* a-B₈Ir₇₇Ta₁₅: ML-r2SCAN (remark: a learned potential made the glass) energy of formation -0.20 eV/atom
* amorphous Pd32Se32Te36: ML-r2SCAN+rVV10 (remark: a learned potential made the glass) energy of formation -0.19 eV/atom
* amorphous Sb29Ge6S53Te12: ML-r2SCAN+rVV10 (remark: a learned potential made the glass) energy of formation -0.16 eV/atom
* a-P₁₆W₇₄Y₁₀ (density 2.364 g/cm³): ML-r2SCAN+rVV10 (remark: a learned potential made the glass) energy of formation 0.28 eV/atom